Output of a DFT surrogate for known or invented materials (not calculations)

Calculations on triclinic CsTl₂AuCl₈ (P-1, No. 2) with ML-r2SCAN+rVV10 yield an estimated band gap Eg of 1.61 eV.

Calculations on orthorhombic V₃Ir₃Pd₂ (Pmmm, No. 47) with ML-r2SCAN meta-GGA yield an estimated band gap Eg of 0.00 eV.